Approximate values from a learned model for real and hypothetical materials.

YTaO4 (010) (M′-fergusonite type)/Sb (0001) interface by ML-r2SCAN+rVV10 with HSE06 band edges -> electron barrier 1.52 eV
NaF (110) (rock salt type)/Na (110) interface by ML-r2SCAN+rVV10 with HSE06 band edges -> electron barrier 1.67 eV
BeAl2O4 (100) (olivine type)/Sn (100) interface by ML-r2SCAN+rVV10 with HSE06 band edges -> electron barrier 4.97 eV
CdF2 (110) (fluorite type)/Cu (001) interface by ML-r2SCAN+rVV10 with HSE06 band edges -> electron barrier 0.69 eV
LaScO3 (001) (orthorhombic perovskite type)/Mo (110) interface by ML-r2SCAN+rVV10 with HSE06 band edges -> electron barrier 1.69 eV
SrF2 (111) (fluorite type)/Zn (0001) interface by ML-r2SCAN+rVV10 with HSE06 band edges -> electron barrier 3.39 eV
AlF3 (11−20) (rhombohedral trifluoride type)/Ni (001) interface by ML-r2SCAN+rVV10 with HSE06 band edges -> electron barrier 2.18 eV
Rh(111) on LaPO4(001) (monazite structure) by ML-r2SCAN+rVV10 with HSE06 band edges -> electron barrier 3.67 eV